Crystal, Symmetry, Case, Functional, Remark, Result
Be2ZnSe2S, Cmc21, -, ML-r²SCAN+rVV10, -, bulk modulus 81 GPa
Na4TiS4, I-42m, -, ML-HSE06, -, estimated band gap 3.59 eV
ScAl3N4, Cm, missing Sc atom, ML-HSE06, further charges may be stable, transition level above valence band (0/-1) 2.21 eV
Sr2Si3O8, C2/m, -, ML-r2SCAN, -, energy of formation -3.04 eV per atom
(130)-oriented Si2B2O7 surface, P21/c, from the bulk band edges, ML-HSE06, -, ionization potential 9.52 eV
crystalline PdRu/a-SiO2, -, -, ML-r2SCAN, a learned potential made the glass; this method failed a lab check, effective work function 4.79 eV
Ru, P63/mmc, Sb in dilute solid solution, ML-r2SCAN, -, heat of solution from its element 1.01 eV
amorphous 58.5ZnO-35.1GeO2-6.4Nb2O5 (mol%), -, -, ML-r2SCAN, a learned potential made the glass, static dielectric constant 12.4
bcc W(100) with a post-perovskite CaPtO3(010) overlayer, -, -, ML-r²SCAN+rVV10, this method failed a lab check, work of separation 5.40 J/m²
Hf3Nb2Ga3, P63/mcm, (10-11) surface, ML-r2SCAN, -, work function 3.73 eV
Nd2MnMg3, Immm, -, ML-r2SCAN, -, energy of formation -0.04 eV per atom
HfZr6SnO16, P2, -, ML-r²SCANh, -, electronic permittivity 4.40
BaLu2H4O2, I4/mmm, -, ML-r2SCAN, -, shear modulus 44.5 GPa
β-Ga2O3(001) contacted by Mo5Si3, -, -, ML-r2SCAN, -, interface energy 1.76 J/m²
CdHgSSe, I212121, at 300 K, ML-r²SCAN+rVV10, -, isotopically pure lattice thermal conductivity 0.60 W/(m K)
Na2BiInS4, P2/m, S antisite on the Na site, ML-r²SCAN+rVV10 with HSE06 band edges, further charges may be stable, transition level above valence band (+1/0) 1.05 eV
film of NiAl(110) on wolframite-type InTaO4(010), -, -, ML-r²SCAN+rVV10 with HSE06 band edges, -, electron barrier 1.46 eV
graphite/ML SnSe, -, -, ML-r²SCAN+rVV10 with HSE06 band edges, this method failed a lab check, electron barrier 1.34 eV
(100)-oriented Nb2MoHo surface, Fm-3m, -, ML-RPBE, -, adsorption energy of S by RPBE -3.30 eV
C14H18Cl4, C2/c, -, ML-r²SCAN+rVV10, -, hole mass 6.1 m_e
NbAsSe2N2, I41md, -, ML-HSE06, -, estimated band gap 0.12 eV
La4ZnAl, C2/m, -, ML-r2SCAN, -, plasma frequency 3.04 eV
Cd3P2O8, P21/c, temperature: 300, ML-r2SCAN, -, mean lattice thermal conductivity with one isotope of each element at 300 K by the Boltzmann equation in r2SCAN 1.02 W/(m K)
Li3NdGe5Pd6Rh2, Fm-3m, -, ML-r2SCAN, 4f levels left out, estimated band gap 0.00 eV
MgTiSn4, I4/mcm, -, ML-r2SCAN, -, resistivity at 300 K 54 μΩ cm
MgRu6Ge6, P6/mmm, -, ML-r2SCAN, -, bulk modulus 190 GPa
CaSmO3, P21/c, (010) surface, ML-r²SCAN+U, 4f levels left out, ionization potential 5.04 eV
film of Rh(111) on zircon-type ScPO4(100), -, -, ML-r²SCAN+rVV10 with HSE06 band edges, -, electron barrier 2.49 eV
hexagonal GaN(11-20) on top of hexagonal MoSe2(0001), -, -, ML-r²SCAN+rVV10 with HSE06 band edges, -, valence offset (film less substrate) -0.96 eV
amorphous 44.9In2O3-43.5ZnO-11.6SnO2 (mol%), -, -, ML-r2SCAN, a learned potential made the glass, static dielectric constant 15.4
(001)-oriented PbMg4Ge5O16 surface, Cm, -, ML-r2SCAN, -, surface energy 1.05 J/m²
Th4TiC5, R-3m, "neutral C vacancy, C-rich", ML-r2SCAN, -, defect formation energy 0.06 eV